# Properties predicted by machine learning (not simulated directly)

[ML-DFT-HSE06] monoclinic TiGaAsO6 (P2_1/c): predicted band gap including spin-orbit coupling = 3.81 eV